Machine-learning estimates, not calculations

Compound, Method, Remark, Result
VIr3(111) deposited on SnO2(110), surrogate r2SCAN+rVV10, this method failed a lab check: work of separation, work of separation per unit area 1.83 J m⁻²
NiAl(111) deposited on tetragonal HfO2(001), surrogate r2SCAN+rVV10, this method failed a lab check: work of separation, work of separation per unit area 1.41 J m⁻²
TiC(100) deposited on cubic HfO2(111), surrogate r2SCAN+rVV10, this method failed a lab check: work of separation, work of separation per unit area 1.14 J m⁻²
ThSe(100) deposited on LaSe(100), surrogate r2SCAN+rVV10, -, work of separation per unit area 1.46 J m⁻²
RuO2(100) deposited on LaCd(110), surrogate r2SCAN+rVV10, -, work of separation per unit area 3.72 J m⁻²
SnO2(100) deposited on PtS(110), surrogate r2SCAN+rVV10, -, work of separation per unit area 1.12 J m⁻²
P-3m1 SrMg2Bi2(0001) on Fm-3m NaBr(100), surrogate r2SCAN+rVV10, -, work of separation per unit area 0.43 J m⁻²
Ta5Si3(211) deposited on Li2Se(111), surrogate r2SCAN+rVV10, this method failed a lab check: work of separation, work of separation per unit area 0.86 J m⁻²
fcc Co(100) deposited on CuBSe2(101), surrogate r2SCAN+rVV10, this method failed a lab check: work of separation, work of separation per unit area 2.1 J m⁻²
Pm-3m YPt3(111) on P42/mnm MoO2(101), surrogate r2SCAN+rVV10, -, work of separation per unit area 2.65 J m⁻²
P4/nmm PrSF(001) on Fm-3m K2O(111), surrogate r2SCAN+rVV10, -, work of separation per unit area 0.38 J m⁻²
Ta2B(001) deposited on InPS4(100), surrogate r2SCAN+rVV10, this method failed a lab check: work of separation, work of separation per unit area 2.58 J m⁻²
tetragonal YSi2(001) deposited on AlInAs2(001) [zincblende (100)], surrogate r2SCAN+rVV10, this method failed a lab check: work of separation, work of separation per unit area 1.27 J m⁻²
Mo-terminated SrMoO3(001)/Ga(010) interface, surrogate r2SCAN+rVV10, "this method has passed no lab check, and failed one on pairs that react", interface separation energy 1.5 J m⁻²
Fm-3m ZrO2(110) on P-6m2 InSe(0001), surrogate r2SCAN+rVV10, -, work of separation per unit area 0.47 J m⁻²
VSi2(11−21)/Mo(110) interface, surrogate r2SCAN+rVV10, "this method has passed no lab check, and failed one on pairs that react", interface separation energy 4.41 J m⁻²
ZrIr3(110) deposited on LaCuO3(10-14), surrogate r2SCAN+rVV10, -, work of separation per unit area 3.87 J m⁻²
Ga(001) deposited on SrSe(100), surrogate r2SCAN+rVV10, this method failed a lab check: work of separation, work of separation per unit area 0.62 J m⁻²
P42/mnm MoO2(001) on Fm-3m ErSb(100), surrogate r2SCAN+rVV10, -, work of separation per unit area 1.51 J m⁻²
Ru(0001) deposited on HfSe2(0001), surrogate r2SCAN+rVV10, this method failed a lab check: work of separation, work of separation per unit area 1.32 J m⁻²
cubic GeTe(100) deposited on PbBrF(001), surrogate r2SCAN+rVV10, -, work of separation per unit area 0.41 J m⁻²
Pm-3m NbIr3(100) on Pm-3m VIr3(111), surrogate r2SCAN+rVV10, -, work of separation per unit area 5.73 J m⁻²
Hf3AlN(010) deposited on AlP(110), surrogate r2SCAN+rVV10, this method failed a lab check: work of separation, work of separation per unit area 2.8 J m⁻²
Ca(001) on WSi-ended W5Si3(110) (W5Si3 structure), surrogate r2SCAN+rVV10, "this method has passed no lab check, and failed one on pairs that react", interface separation energy 2.5 J m⁻²